## Cs4K2PuTl3F18 (Cc, #9)
ML-r2SCAN shifted to the HSE06 gap results
estimated absorption onset relative to the band gap: 0.334 eV

## BaRh2(TeO3)4 (P2/c, #13)
ML-r2SCAN shifted to the HSE06 gap results
estimated absorption onset relative to the band gap: 0.159 eV

## Ba2MnWO6 (C2/c)
ML-r2SCAN+U shifted to the HSE06 gap results
estimated absorption onset relative to the band gap: 0.194 eV

## Tb2Ni(CrO4)2(TeO3)2 (P-1, #2)
ML-r2SCAN+U shifted to the HSE06 gap results
remark: 4f levels left out
estimated absorption onset relative to the band gap: 0.104 eV

## C16H12As2NiO5 (P-1, #2)
ML-r2SCAN+rVV10 shifted to the HSE06 gap results
estimated absorption onset relative to the band gap: 0.140 eV

## C3H8BrNPd (P21/c, #14)
ML-r2SCAN+rVV10 shifted to the HSE06 gap results
estimated absorption onset relative to the band gap: 0.106 eV

## Si3H5F5N2O2La2 (P21, #4)
ML-r2SCAN+rVV10 shifted to the HSE06 gap results
estimated absorption onset relative to the band gap: 0.115 eV

## KCeS4 (P4/nbm, #125)
ML-r2SCAN+rVV10 shifted to the HSE06 gap results
estimated absorption onset relative to the band gap: 0.468 eV